Estimates for ideal, clean interfaces

Within ML-estimated r2SCAN+rVV10, MnPt(101) deposited on YB2(11-20) is found to have an ideal work of separation of 3.03 J m-2.

BaMg2As2(0001) deposited on K2Se(111) was studied in ML-estimated r2SCAN+rVV10, where its ideal work of separation equals 0.48 J m-2.

Within ML-estimated r2SCAN+rVV10, TiSi2(010) [Cmcm] deposited on VTc(111) is found to have an ideal work of separation of 5.32 J m-2.

MoP(10-10) deposited on BaF2(110) was studied in ML-estimated r2SCAN+rVV10 (remark: this method failed a lab check: work of separation), where its ideal work of separation equals 0.36 J m-2.

Within ML-estimated r2SCAN+rVV10, MgSiN2(010) deposited on AlInP2(100) [zincblende (110)] is found to have an ideal work of separation of 1.12 J m-2.

Within ML-estimated r2SCAN+rVV10, Al(111) deposited on Cu2HgSiTe4(110) (remark: this method failed a lab check: work of separation) is found to have an ideal work of separation of 0.82 J m-2.

Within ML-estimated r2SCAN+rVV10, rock-salt NbN(100) deposited on Ag2BaS2(0001) (remark: this method failed a lab check: work of separation) is found to have an ideal work of separation of 0.98 J m-2.

Within ML-estimated r2SCAN+rVV10, Si2N2O(010) with a Fe(110) overlayer (remark: this method failed its lab check) is found to have an ideal work of separation of 2.69 J m-2.

Within ML-estimated r2SCAN+rVV10, ZrW2(110) deposited on Nb2O5(100) (remark: this method failed a lab check: work of separation) is found to have an ideal work of separation of 3.16 J m-2.

Within ML-estimated r2SCAN+rVV10, CoSn2(101) deposited on RbHoSe2(10-14) (remark: this method failed a lab check: work of separation) is found to have an ideal work of separation of 0.51 J m-2.

Within ML-estimated r2SCAN+rVV10, ZnTiO3(0001) with an Au(111) overlayer (remark: this method failed a lab check: a work of adhesion's change between two substrates) is found to have an ideal work of separation of 0.91 J m-2.

Within ML-estimated r2SCAN+rVV10, I-4 Cu2ZnSnSe4(001) on C2/c NdB3O6(10-1) is found to have an ideal work of separation of 0.52 J m-2.

Li3PO4(110) with a CuPd(110) overlayer was studied in ML-estimated r2SCAN+rVV10 (remark: this method failed a lab check: a work of adhesion's change between two substrates), where its ideal work of separation equals 0.61 J m-2.

C2/m Ni3Sn4(100) on Fm-3m Ac(111) was studied in ML-estimated r2SCAN+rVV10, where its ideal work of separation equals 2.69 J m-2.

Within ML-estimated r2SCAN+rVV10, BaAg5(0001) deposited on MgPd(100) is found to have an ideal work of separation of 2.43 J m-2.

Within ML-estimated r2SCAN+rVV10, LaNi2(110) deposited on Dy2O3(110) (remark: this method failed a lab check: work of separation) is found to have an ideal work of separation of 1.97 J m-2.